Learned estimates of DFT results for known or invented materials.

an ML model of the study of adsorption in HSE06 (starting from r²SCAN's structures) predicts that the (103) surface of tetragonal La2SbO2 (I4/mmm) has an adsorption energy E_ads of F at the HSE06 level of -1.74 eV.
ML-RPBE predicts that the (110) surface of cubic Cr3W (Fm-3m) has a C adsorption energy (RPBE) of 0.94 eV.
ML-RPBE predicts that the (4-50) surface of triclinic Hf2In2Ag3AuO10 (P-1) has a H adsorption energy (RPBE) of -1.07 eV.
ML-RPBE gives the (111) surface of orthorhombic Er2NiSi3 (Fmmm) an O adsorption energy (RPBE) of -1.40 eV.
an ML model of the study of adsorption in HSE06+D4 (starting from r²SCAN's structures) predicts that the (213) surface of tetragonal AgCd2(PO4)2 (I4cm) has a CO adsorption energy (HSE06+D4) of -0.78 eV.
ML-RPBE gives the (001) surface of tetragonal Ni2ZnAs2 (I4/mmm) an O adsorption energy (RPBE) of 0.79 eV.
an ML model of the study of adsorption in HSE06 (starting from r²SCAN's structures) predicts that the (100) surface of orthorhombic Re5CuAl6 (Immm) has a CO adsorption energy (HSE06) of -2.33 eV.
an ML model of the study of adsorption in HSE06 (starting from r²SCAN's structures) gives the (0001) surface of LaB2 (P6/mmm) an adsorption energy E_ads of N at the HSE06 level of -1.62 eV.
ML-RPBE predicts that the (01-12) surface of trigonal Rh3AgSn2 (P-3m1) has a N adsorption energy (RPBE) of 0.75 eV.
ML-RPBE predicts that the (01-12) surface of rhombohedral yttrium sesquiselenide (R-3c) has a H adsorption energy (RPBE) of 1.34 eV.
ML-r²SCAN predicts that the (001) surface of tetragonal LaIrPN (P4/nmm) has a hydrogen adsorption energy calculated with the r²SCAN functional of -0.20 eV.
an ML model of the study of adsorption in HSE06+D4 (starting from r²SCAN's structures) gives the (010) surface of monoclinic Hf2BeSi (P2_1/m) a N* adsorption energy ΔE_ads (hybrid DFT, HSE06+D4) of -2.62 eV.
ML-RPBE gives the (100) surface of orthorhombic SrZn2GaSi (Imm2) a RPBE adsorption energy of OH of -1.16 eV.
ML-RPBE predicts that the (001) surface of orthorhombic Ba2AuSi3 (Fmmm) has a RPBE adsorption energy of OH of -1.49 eV.
an ML model of the study of adsorption in HSE06 (starting from r²SCAN's structures) gives the (015) surface of Zr5Pt2Ag8 (Immm) a CO adsorption energy (HSE06) of -2.16 eV.
an ML model of the study of adsorption in HSE06+D4 (starting from r²SCAN's structures) predicts that the (311) surface of Cr2Al (Fd-3m) has a H2O adsorption energy (HSE06+D4) of -0.99 eV.
ML-RPBE gives the (10-10) surface of MnCo3Ni3B3 (P63mc) a N adsorption energy (RPBE) of -0.58 eV.
ML-RPBE predicts that the (102) surface of triclinic Y3(SO4)4·14H2O (P-1) has a H adsorption energy (RPBE) of -0.24 eV.
ML-RPBE predicts that the (001) surface of tetragonal GaAg (P4/nmm) has a H adsorption energy (RPBE) of 0.53 eV.
an ML model of the study of adsorption in HSE06+D4 (starting from r²SCAN+rVV10's structures) predicts that the (100) surface of monoclinic HfTiNb2C4 (P2/m) has an O* adsorption energy ΔE_ads (hybrid DFT, HSE06+D4) of 0.28 eV.
ML-r²SCAN gives the (0001) surface of Ta7Li6 (R-3m) an energy of adsorption of H2O (r²SCAN meta-GGA) of -0.80 eV.
ML-RPBE predicts that the (010) surface of orthorhombic YGa4Zn (Cmmm) has a H adsorption energy (RPBE) of 0.15 eV.
an ML model of the study of adsorption in HSE06+D4 (starting from r²SCAN's structures) predicts that the (100) surface of tetragonal Ir4Ni3Si (P4_2/mnm) has a H* adsorption energy ΔE_ads (hybrid DFT, HSE06+D4) of -0.89 eV.
ML-r²SCAN gives the (001) surface of Ti3Cu2Tl2 (P2/m) a hydrogen adsorption energy calculated with the r²SCAN functional of 0.03 eV.
ML-r²SCAN gives the (20-21) surface of hexagonal LaPt2Sn3 (P6/mmm) a hydrogen adsorption energy calculated with the r²SCAN functional of -0.23 eV.
an ML model of the study of adsorption in HSE06 (starting from r²SCAN's structures) gives the (01-12) surface of trigonal PtCu8 (P-3m1) an OH adsorption energy (HSE06) of 0.06 eV.
ML-RPBE gives the (001) surface of tetragonal K2Pd2Ge (I4/mmm) a H adsorption energy (RPBE) of 0.04 eV.
ML-RPBE gives the (10-2) surface of monoclinic NiAg3Sn4Pd16 (P2) a RPBE adsorption energy of OOH of 3.85 eV.
an ML model of the study of adsorption in HSE06+D4 (starting from r²SCAN's structures) predicts that the (011) surface of orthorhombic ReV3O9 (Cccm) has a H2O adsorption energy (HSE06+D4) of -1.14 eV.
ML-BEEF-vdW, on RPBE's structures gives the (10-10) surface of trigonal calcium subnitride (P-31m) an adsorption energy ΔE_O calculated with the BEEF-vdW functional of -2.28 eV.
ML-RPBE gives the (0001) surface of rhombohedral Ti3C2 (R-3m) a RPBE adsorption energy of CO of -2.51 eV.
ML-RPBE gives the (113) surface of orthorhombic EuIrIn4 (Pmma) a H adsorption energy (RPBE) of -0.42 eV.